Neural-network predictions for known or invented materials.

ML-r²SCAN+D3 run on amorphous Ge55Sb10Se35 (remark: a learned potential made the glass) finished: estimated Eg excluding tail states = 1.2 eV
ML-r²SCAN+rVV10 run on CaZn2S4 (Pnma) finished: conduction-band effective mass = 0.8 mₑ
ML-r²SCAN+rVV10 run on KGe30MoTe8S24 (Cm) finished: ΔEf = -0.2 eV/atom
ML-DFT (r2SCAN) run on HgGeWO6 (P312) finished: effective hole mass = 1.2 mₑ
ML-DFT (r2SCAN) run on Re2Co3Al4Ge2 (P-3m1) finished: ΔEf = -0.2 eV/atom
ML-DFT (r2SCAN) run on ZnTi2 (P6_3/mmc), (11-20) surface plane finished: WF = 4.1 eV
ML-DFT (r2SCAN) run on BaSnRuO5 (R-3m) finished: effective hole mass = 3.1 mₑ
ML-r²SCAN+rVV10 run on Hf3Co35Si7P18 (P2_1/c), (011) surface plane finished: WF = 4.8 eV
ML-HSE06+SOC run on Al0.75Ga0.25N/In0.1875Ga0.8125N on Mg0.0625Zn0.9375O(0001) (remark: this method failed a lab check) finished: Ev(Al0.75Ga0.25N) - Ev(In0.1875Ga0.8125N) = -0.5 eV
ML-r²SCAN with HSE06 band edges run on PbBi4S7 (C2/m), tin-for-bismuth substitution (SnBi), in the growth that favours it most (remark: further charges may be stable) finished: E_form (EF at midgap) = 0.4 eV
ML-r²SCAN+rVV10 with HSE06 band edges run on MAX-phase Ti2AlN (0001) contact to tetragonal Si3Ge (110) [diamond structure (100)] (remark: this method failed a lab check) finished: Ec − EF at the interface = 0.4 eV
an ML model of a dielectric-dependent hybrid+SOC run on Bi0.5Y0.5ScO3/Ba0.5Pb0.5Sn0.25Ti0.75O3 heterojunction grown on NdGaO3(001) (remark: this method failed a lab check) finished: Ec(Ba0.5Pb0.5Sn0.25Ti0.75O3) - Ec(Y0.5Bi0.5ScO3) = -1.8 eV